At the ML-DFT (r2SCAN) level, Y3Ga3Ir2O12 (space group Fddd) (remark: without LO-TO splitting) shows a maximum zone-center phonon frequency (no LO-TO splitting) of 740 cm⁻¹. At the ML-r²SCAN+rVV10 level, Na2ThP2 (space group P-3m1) (remark: without LO-TO splitting) shows a maximum zone-center phonon frequency (no LO-TO splitting) of 284 cm⁻¹. At the ML-HSEsol level, Rb₂Ag₂UTe₄ (space group C2/m, monoclinic) (remark: without LO-TO splitting) shows a maximum zone-center phonon frequency (no LO-TO splitting) of 165 cm⁻¹. At the ML-r²SCAN+rVV10 level, K₂LiUSe₄ (space group P2/m, monoclinic) (remark: without LO-TO splitting) shows a maximum zone-center phonon frequency (no LO-TO splitting) of 261 cm⁻¹. According to ML-r²SCAN+rVV10, LiCd₂AlS₄ (space group Pmn2₁, orthorhombic) (remark: without LO-TO splitting) has a maximum zone-center phonon frequency (no LO-TO splitting) of 462 cm⁻¹. At the ML-r²SCANh level, Ra₃Sr₃Ca₃Al₂O₁₂ (space group R3, rhombohedral) (remark: without LO-TO splitting) shows a maximum zone-center phonon frequency (no LO-TO splitting) of 770 cm⁻¹. According to ML-DFT (r2SCAN), Ti₂TlAg₃F₁₂ (space group P-1, triclinic) (remark: without LO-TO splitting) has a maximum zone-center phonon frequency (no LO-TO splitting) of 623 cm⁻¹. According to ML-DFT (r2SCAN), Mg₂SiO₄ (space group Imma, orthorhombic) (remark: without LO-TO splitting) has a maximum zone-center phonon frequency (no LO-TO splitting) of 922 cm⁻¹. At the ML-DFT (r2SCAN) level, Ca₂TiGa₄Si₂O₁₄ (space group C2/c, monoclinic) (remark: without LO-TO splitting) shows a maximum zone-center phonon frequency (no LO-TO splitting) of 1011 cm⁻¹. According to ML-DFT (r2SCAN), Ba₂PtHfO₆ (space group Fm-3m, cubic) (remark: without LO-TO splitting) has a maximum zone-center phonon frequency (no LO-TO splitting) of 786 cm⁻¹. According to ML-DFT (r2SCAN), TaZn3CrN6 (space group Pmn21) (remark: without LO-TO splitting) has a maximum zone-center phonon frequency (no LO-TO splitting) of 929 cm⁻¹. At the ML-DFT (r2SCAN) level, BeSeO₄ (space group C222₁, orthorhombic) (remark: without LO-TO splitting) shows a maximum zone-center phonon frequency (no LO-TO splitting) of 1044 cm⁻¹. According to ML-r²SCAN0, Mg₂Zn₂HgF₁₀ (space group P2₁/c, monoclinic) (remark: without LO-TO splitting) has a maximum zone-center phonon frequency (no LO-TO splitting) of 556 cm⁻¹. At the ML-DFT (r2SCAN) level, Ra5Mo2O12 (space group C2/m) (remark: without LO-TO splitting) shows a maximum zone-center phonon frequency (no LO-TO splitting) of 822 cm⁻¹. At the ML-r²SCAN+U level, In3VO5(OH)3 (space group P21/m) (remark: without LO-TO splitting) shows a maximum zone-center phonon frequency (no LO-TO splitting) of 3329 cm⁻¹. According to ML-DFT (r2SCAN), GaS (space group Fm-3m) (remark: without LO-TO splitting) has a maximum zone-center phonon frequency (no LO-TO splitting) of 182 cm⁻¹. According to ML-r²SCAN+rVV10, Bi2Sn6Se9 (space group Cmcm) (remark: without LO-TO splitting) has a maximum zone-center phonon frequency (no LO-TO splitting) of 172 cm⁻¹. At the ML-r²SCAN+U level, Tl2NiSnO6 (space group C2) (remark: without LO-TO splitting) shows a maximum zone-center phonon frequency (no LO-TO splitting) of 602 cm⁻¹. According to ML-DFT (r2SCAN), PmSm3B4O12 (space group C2/c) (remark: without LO-TO splitting) has a maximum zone-center phonon frequency (no LO-TO splitting) of 1358 cm⁻¹. According to ML-hybrid DFT (HSE06), BaAc₆O₄(PO₄)₄ (space group P-1, triclinic) (remark: without LO-TO splitting) has a maximum zone-center phonon frequency (no LO-TO splitting) of 1085 cm⁻¹. At the ML-r²SCAN+U level, Si₁₅O₂₀Br₆ (space group Fm-3m, cubic) (remark: without LO-TO splitting) shows a maximum zone-center phonon frequency (no LO-TO splitting) of 1198 cm⁻¹. According to ML-r²SCAN+rVV10, CdAsP (space group C2, monoclinic) (remark: without LO-TO splitting) has a maximum zone-center phonon frequency (no LO-TO splitting) of 411 cm⁻¹. According to ML-hybrid DFT (HSE06), WO₂Cl₂ (space group Cc, monoclinic) (remark: without LO-TO splitting) has a maximum zone-center phonon frequency (no LO-TO splitting) of 992 cm⁻¹. According to ML-r²SCAN+U, AlSc₂F₈·2H₂O (space group C2/c, monoclinic) (remark: without LO-TO splitting) has a maximum zone-center phonon frequency (no LO-TO splitting) of 3775 cm⁻¹.